Estimates, from a fitted model

# ML-estimated energy of formation [eV/atom]; ML-estimated bulk modulus [GPa]
Eu3Mg2: -0.16 18
Ta2CuO6: -2.6 200
Eu3Sb2CrAs3: -1.0 46
CaFeSiO4F: -2.9 120
FeH2SeO5: -1.1 45
Y2Sr2O5: -3.5 110
KCs2FeF6: -2.9 37
EuBP2: -0.8 69
EuOF: -3.8 130
Al2Mn3Zr3O12: -3.2 170
CePbS3: -1.5 57
V2As: -0.52 160
PtW3: -0.07 340
RbYbCl4: -2.5 20
ZnCrO4: -1.7 77
V2SO4: -2.1 47
HgPb3Br7Cl: -0.9 23
NaSrN: -0.38 58
Cs5Ga3SiAs6: -0.60 23
MnH14SeO11: -1.1 25
Na9HfIn3O11: -2.0 76
La2Pd2Se7: -1.2 62
Pt(SeO3)2 (#14): -0.75 35
As10H8: 0.11 14
Ho5Sb3: -1.1 70
IrPb3: -0.04 72
Y3Si2Se8I: -1.4 38
SiHgO3: -2.0 78
HBrO3: -0.25 17
Mg1.16Ga1.84O4 (#227): -2.6 180
SbCl (#139): -0.55 18
Ce9Zn6P16: -1.2 80